Estimated by a model fitted to DFT

ML-estimated r2SCAN+rVV10 run on Fd-3m Ge(111) on R-3m RbHoO2(0001) finished: work per unit area to separate the interface into two free surfaces = 0.44 J m⁻²
ML-estimated r2SCAN+rVV10 run on Li(110)–graphite-type C(0001) interface (remark: this method failed its lab check) finished: reversible work per unit area to separate the interface into two free surfaces = 0.75 J m⁻²
ML-estimated r2SCAN+rVV10 run on MoSe2(0001) [P6_3/mmc] covered by PbI2(0001) [P6_3mc] finished: work per unit area to separate the interface into two free surfaces = 0.22 J m⁻²
ML-estimated r2SCAN+rVV10 run on GdGaO3(100) [Pnma] covered by LuIr2(110) [Fd-3m] (remark: this method failed a lab check: work of separation) finished: work per unit area to separate the interface into two free surfaces = 2.66 J m⁻²
ML-estimated r2SCAN+rVV10 run on ZrO2(100) [Pca2_1] covered by TmMg(110) [Pm-3m] (remark: this method failed a lab check: work of separation) finished: work per unit area to separate the interface into two free surfaces = 2.04 J m⁻²
ML-estimated r2SCAN+rVV10 run on Ni3S2(21-31) [R32] covered by TiO(001) [C2/m] finished: work per unit area to separate the interface into two free surfaces = 2.38 J m⁻²
ML-estimated r2SCAN+rVV10 run on BaTe(100) [Fm-3m] covered by P2O5(100) [Pnma] finished: work per unit area to separate the interface into two free surfaces = 0.35 J m⁻²
ML-estimated r2SCAN+rVV10 run on Pmn21 WTe2(001) on R-3m Ca2Pt3O8(0001) (remark: this method failed a lab check: work of separation) finished: work per unit area to separate the interface into two free surfaces = 0.45 J m⁻²
ML-estimated r2SCAN+rVV10 run on RbSmSe2(0001) [R-3m] covered by Zr5Al3C(0001) [P6_3/mcm] (remark: this method failed a lab check: work of separation) finished: work per unit area to separate the interface into two free surfaces = 0.57 J m⁻²
ML-estimated r2SCAN+rVV10 run on Fd-3m MgSc2S4(110) on Fm-3m NaBr(110) finished: work per unit area to separate the interface into two free surfaces = 0.53 J m⁻²
ML-estimated r2SCAN+rVV10 run on NiB(111) [Cmcm] covered by HoAs(100) [Fm-3m] finished: work per unit area to separate the interface into two free surfaces = 1.75 J m⁻²
ML-estimated r2SCAN+rVV10 run on Pnma SnSe(100) on R-3c InF3(01-12) finished: work per unit area to separate the interface into two free surfaces = 0.27 J m⁻²